# Predictions of a model fitted to DFT for possibly hypothetical materials

- TaFe3Ni12 (P4/mmm): ML-DFT (r2SCAN) G 105 GPa
- TiAlFe2Os4 (C2): ML-DFT (r2SCAN) formation energy -0.23 eV atom⁻¹
- Ta-terminated CuAl2-type Ta2B(001) covered by Pd(001): ML-r²SCAN+rVV10 (remark: this method failed a lab check) interfacial work of separation 5.69 J m-2
- Gd2HfO5(201) surface (C2/c), from the bulk band edges: ML-DFT (r2SCAN) valence band maximum below the vacuum level 6.28 eV